Within ML-DFT (r2SCAN), La3Ga4Ge in I4/mcm is found to have a ρ(300 K) of 154 μΩ·cm. Within ML-DFT (r2SCAN), WGa₃ in P6̄m2 is found to have a ρ(300 K) of 21 μΩ·cm. Ag₃Ge₂ in P6̄m2 was studied in ML-DFT (r2SCAN), where its ρ(300 K) equals 16 μΩ·cm. As2Au3Se in P-3m1 was studied in ML-DFT (PBEsol), where its ρ(300 K) equals 27 μΩ·cm. Tb6In2C in Fm-3m was studied in ML-DFT (r2SCAN), where its ρ(300 K) equals 100 μΩ·cm. Within ML-DFT (r2SCAN), GdGa4As3Pt7 in Imm2 is found to have a ρ(300 K) of 42 μΩ·cm. LuPrZn₂Al₂ in I2₁2₁2₁ was studied in ML-DFT (r2SCAN), where its ρ(300 K) equals 30 μΩ·cm. Ni₅SnAl in P4/mmm was studied in ML-PBEsol+SOC, where its ρ(300 K) equals 18 μΩ·cm. Sr3CaMg5CuNi2Pd6 in P4/mmm was studied in ML-DFT (r2SCAN), where its ρ(300 K) equals 11 μΩ·cm. Within ML-PBEsol+SOC, Sc₃Rh₃Se₅ in P6₃/mmc is found to have a ρ(300 K) of 116 μΩ·cm. Within ML-DFT (r2SCAN), Sr₂ZnO₄ in I4/mmm is found to have a ρ(300 K) of 50 μΩ·cm. Within ML-DFT (r2SCAN), Sr₁₈Y₅Al₆Ga₈ in Pm is found to have a ρ(300 K) of 207 μΩ·cm. Within ML-PBEsol+SOC, NbAg in I4̄ is found to have a ρ(300 K) of 19 μΩ·cm. TaNb₆Bi in Pm3̄ was studied in ML-DFT (r2SCAN), where its ρ(300 K) equals 64 μΩ·cm. Within ML-DFT (r2SCAN), Sc3La3Ru4Ir2 in Pmm2 is found to have a ρ(300 K) of 16 μΩ·cm. Within ML-DFT (r2SCAN), Na2Rh3Sb in C2/m is found to have a ρ(300 K) of 39 μΩ·cm. Within ML-DFT (r2SCAN), La₆AlGe₂ in Immm is found to have a ρ(300 K) of 296 μΩ·cm. Mg₃Cu in P6₃cm was studied in ML-DFT (r2SCAN), where its ρ(300 K) equals 9 μΩ·cm. ZrTiCu₂ in P4/mmm was studied in ML-PBEsol+SOC, where its ρ(300 K) equals 40 μΩ·cm. Al₂ZrN₃ in Immm was studied in ML-DFT (r2SCAN), where its ρ(300 K) equals 26 μΩ·cm. NbRh in P4/mmm was studied in ML-PBEsol+SOC, where its ρ(300 K) equals 12 μΩ·cm. LaCoGe₃ in I4mm was studied in ML-DFT (r2SCAN), where its ρ(300 K) equals 26 μΩ·cm. CsAg in Pm3̄m was studied in ML-DFT (PBEsol), where its ρ(300 K) equals 35 μΩ·cm. Within ML-DFT (r2SCAN), GeAs₂Te₂ in R3̄m is found to have a ρ(300 K) of 57 μΩ·cm.